We used a machine-learned model to estimate what the named method would give for every value below; these are not calculations or measurements. Some random noise has been added.

Result for the In (101)/tetragonal zirconia-structured HfO2 (101) interface after the addition of 12.5 atoms of Si per square nanometre (remark: not checked against measurements), estimated DFT (r2SCAN) level, work of separation: 0.7 J/m².
According to estimated hybrid DFT (HSE06), the complex binding energy for neutral defects (positive if bound) for Cl on C's site next to interstitial H in 3C-SiC (F-43m) equals about 1.26 eV.
Estimated DFT (r2SCAN) predicts the energy of segregation (dopant at the optimal interface site minus dopant in the semiconductor) for interstitial Ag at the interface that Ge (111) forms with Gd5Si3 (remark: an idealized interface) to be -2.5 eV.
The estimated hybrid DFT (HSE06) data give the binding energy E_b (neutral pair from neutral constituents, energy cost of separating the pair) for a pair made of the vanadium interstitial and a W-on-Si substitution in zinc-blende SiGe (alloy with ordered site occupancy) as about 1.98 eV.
The predicted interstitial-to-cluster binding energy for elemental silicon containing an extra Cr atom between lattice sites attached to a dopant-vacancy complex of composition Sn2V (remark: all defects neutral), using estimated hybrid DFT (HSE06), is about 2.2 eV.
When a defect pair of a Cr-on-Ga substitution and a N-on-O substitution (Cr_Ga–N_O) in monoclinic Ga2O3 is treated with estimated hybrid DFT (HSE06), the binding energy (positive if they attract) (between neutral defects) is 1.7 eV.
If you need the segregation energy (negative when the best interface site is more stable than a site inside the semiconductor) for Be at a site normally held by Si at the junction of Zr5Si3 and Si (111) (remark: an idealized interface), estimated DFT (r2SCAN) gives -1.77 eV.
For one C atom in an interstitial position placed at the LuSi-on-SiGe (100) interface (remark: an idealized interface), estimated DFT (r2SCAN) gives the minimum segregation energy (interface minus semiconductor interior, at the most favourable site) as -2.4 eV.
In estimated hybrid DFT (HSE06), the total association energy (energy released when the vacancy and all dopants come together, all species neutral) associated with the vacancy-centred SB2V cluster in diamond-cubic Ge (Fd-3m) is 2.60 eV.
The estimated hybrid DFT (HSE06) functional places the E_bind for neutral defects (isolated defects minus complex) for Mn_i–Ta_i in Ge at 2.3 eV.
The table lists the estimated hybrid DFT (HSE06) binding energy (positive if they attract) (between neutral defects) for a pair made of a Bi substitutional on Cu and a Ru interstitial defect in cuprite cuprous oxide as 1.3 eV.
For the Va_Zr–W_Zr pair in ZrSiO4 (I41/amd), the complex binding energy (positive = bound) for neutral defects at the estimated hybrid DFT (HSE06) level of theory is about 3.7 eV.
The value we adopt for the estimated hybrid DFT (HSE06) binding energy of the complex (positive = bound) for neutral defects of a defect pair of P on the La site and Pd on the La site in rhombohedral lanthanum aluminate is about 1.01 eV.
Evaluating the bulk-to-interface transfer energy (dopant energy at the best interface site minus that in the semiconductor) for one Ta atom in an interstitial position at the interface between La3Se4 (relaxed from COD 1537932) and Ge (100) (remark: an idealized interface) with estimated DFT (r2SCAN) gives -1.78 eV.
For reference, the estimated hybrid DFT (HSE06) association energy for neutral pair from neutral constituents (energy cost of separating the pair) for the Re_Si-Zr_i associate in diamond cubic Si is 1.99 eV.
For the association energy for neutral defects (energy released on pairing) for a defect pair of F substituting for O and an interstitial Ti atom in beta-gallium oxide, the estimated hybrid DFT (HSE06) value is -0.9 eV.
Estimated segregation energy for amorphous Ga0.7La0.3O1.5 on Si (100) with an interstitial H atom at the interface (remark: an idealized interface; a learned potential made the glass) (estimated DFT (r2SCAN)): -1.14 eV.
